Rough figures, taken from calculations and perturbed at random.

The donor level (+1/0) above Ev for the complex formed by a germanium dopant on a silicon site and a vacant nitrogen site in beta-silicon nitride, according to approximate PBE0, is about 3.17 eV.
We consider the complex formed by a magnesium dopant on an aluminum site and a vacant oxygen site in sapphire (alumina) (remark: at or just beyond a band edge in HSE06), for which the approximate r2SCAN meta-GGA transition level (-1/-3) above Ev is 7.7 eV.
Based on approximate HSE06 hybrid DFT, the double donor level (+2/+1) above Ev for the complex formed by a magnesium dopant on an aluminum site and a vacant aluminum site in sapphire (alumina) (remark: Mg_Al–v_Al(+2) can rearrange into a lower defect; the host may rearrange around Mg_Al–v_Al(+2); Mg_Al–v_Al(+1) can rearrange into a lower defect; the host may rearrange around Mg_Al–v_Al(+1); Mg_Al–v_Al can rearrange into a lower defect) is estimated at 0.2 eV.
The approximate r2SCAN meta-GGA number for the double acceptor level (-1/-2) above Ev of the complex formed by a nitrogen dopant on a sulfur site and a nitrogen dopant on a sulfur site in 2H-tungsten disulfide (remark: N_S–N_S(-1) has its parts in two layers; N_S–N_S(-2) has its parts in two layers) is about 0.46 eV.
According to approximate PBE0, the acceptor level (0/-1) above Ev for a boron dopant on a germanium site in α-quartz germanium dioxide equals about 2.7 eV.
The approximate PBE0 functional places the transition level (+7/+5) above Ev for the complex formed by a fluorine dopant on an oxygen site and a sulfur dopant on an oxygen site in m-hafnium oxide (remark: F_O–S_O(+7) is lower with its parts further apart; F_O–S_O(+7) may not be converged; F_O–S_O(+5) may not be converged; a level of F_O–S_O may be missing) at 1.47 eV.
In the case of the complex formed by a silver dopant on a zinc site and a nitrogen dopant on an oxygen site in zincite (zinc oxide), the acceptor level (0/-1) above Ev from approximate PBE0 is 1.2 eV.
For a system consisting of Mg on Hf's site next to Si on Hf's site in HfZrO4 (Pc, an ordered alloy) (remark: some electrons of Mg_Hf–Si_Hf(-4) may be the host's own; Mg_Hf–Si_Hf(-4) may not be converged), the approximate HSE06 hybrid DFT transition level (-2/-4) above Ev is 5.07 eV.
Checked the approximate HSE06 hybrid DFT transition level (+2/-1) above Ev for the complex formed by a nitrogen dopant on an oxygen site and a silicon dopant on a zirconium site in monoclinic zirconia (P2_1/c, monoclinic) and got 1.93 eV.
For the complex formed by a nitrogen dopant on an oxygen site and a tungsten dopant on a hafnium site in ordered Hf0.5Zr0.5O2 (Pc, monoclinic, an ordered alloy) (remark: some electrons of N_O–W_Hf(-4) may be the host's own; a level of N_O–W_Hf may be missing), the approximate PBE0 transition level (-3/-4) above Ev is about 5.68 eV.
For the double acceptor level (-1/-2) above Ev for the complex formed by a tantalum dopant on a hafnium site and interstitial hydrogen in baddeleyite-type hafnium oxide, the approximate HSE06 hybrid DFT value is 5.78 eV.
